Learned estimates of DFT results:

## LiLaZn2H8 in P-3
ML-DFT (r2SCAN) results
hole mass: 0.95 m_e

## RbGdTe₄ in P4/nbm
ML-r²SCAN+rVV10 results
hole mass: 0.40 m_e

## Rb₃Zr₄Sn₂As₉O₃₆ in I-4m2
ML-DFT (r2SCAN) results
hole mass: 10.4 m_e

## K₇O₂I₃ in Fmm2
ML-r²SCAN+rVV10 results
hole mass: 3.4 m_e

## Li₆CdTe₄ in R-3m
ML-r²SCAN+rVV10, without spin-orbit coupling, averaged at 300 K, over all directions results
⟨m_h*⟩: 0.71 m_e

## Li₂VO₃ in C2/c
ML-r²SCAN+U results
hole mass: 6.1 m_e

## MgCrIO6 in P312
ML-DFT (r2SCAN) results
hole mass: 10.6 m_e

## Ca₂FeAlAsO₃ in P4/nmm
ML-hybrid DFT (HSE06) results
hole mass: 0.56 m_e

## K10Si3Pb2I12Cl18 in P-1
ML-r²SCAN+rVV10 results
hole mass: 3.15 m_e

## RbCaBiBr₆ in P-31c
ML-r²SCAN+rVV10 results
hole mass: 13.1 m_e

## Ag₂BiCrF₈ in Cmmm
ML-r²SCAN+U results
hole mass: 4.9 m_e

## CsMg₆Al₅Te₁₄ in P1
ML-r²SCAN+rVV10 results
hole mass: 1.84 m_e

## Rb4Ac3NbO2F14 in I-4
ML-DFT (r2SCAN) results
hole mass: 24.1 m_e

## RbTl₂AgBr₄ in Cmcm
ML-r²SCAN+rVV10 results
hole mass: 1.15 m_e

## Li₄YTl₂FeF₁₆ in Cmmm
ML-r²SCAN+U results
hole mass: 7.8 m_e

## Yb₃Al₄B₂S₁₂ in P-1
ML-DFT (r2SCAN) results
hole mass: 48 m_e

## Ca6Np2AlRuO16 in P1
ML-DFT (r2SCAN) results
hole mass: 16.7 m_e

## Rb₂Sr₃Cl₈ in C2/m
ML-r²SCAN+rVV10 results
hole mass: 10.1 m_e

## K₃AgSi₄ in I-43d
ML-DFT (r2SCAN) results
hole mass: 1.12 m_e

## C₁₈H₁₆N₂Te₂ in P2₁/c
ML-r²SCAN+rVV10 results
hole mass: 3.6 m_e

## C2H2N4O12 in I4/mmm
ML-r²SCAN+rVV10 results
hole mass: 6.7 m_e

## Rb₁₆BrCl₃F₁₂ in R-3
ML-r²SCAN+rVV10 results
hole mass: 13.5 m_e

## SrMnWN₄ in P2
ML-DFT (r2SCAN) results
hole mass: 3.14 m_e

## Sr5Ca5Ga4Sb12 in Pbam
ML-r²SCAN+rVV10 results
hole mass: 0.44 m_e

## P3H9C3O3F2 in P-1
ML-r²SCAN+rVV10 results
hole mass: 7.0 m_e

## Rb₆(PaO₄)₂·H₂O in C2/c
ML-DFT (r2SCAN) results
hole mass: 8.4 m_e

## Rb₂TeSe₃ in P2₁3
ML-r²SCAN+rVV10 results
hole mass: 7.1 m_e

## C₂₈H₃₂B₂N₈O₂S₄U in P-1
ML-r²SCAN+rVV10 results
hole mass: 11.6 m_e

## La₂Sc₄S₉ in P-3c1
ML-r²SCAN+rVV10 results
hole mass: 0.98 m_e

## C₇H₁₀B₂O₅ in C2
ML-r²SCAN+rVV10 results
hole mass: 5.3 m_e

## CsKNaSb in P-3m1
ML-r²SCAN+rVV10 results
hole mass: 3.00 m_e

## ZnTc₂O₈ in P-3m1
ML-r²SCAN+rVV10 results
hole mass: 3.4 m_e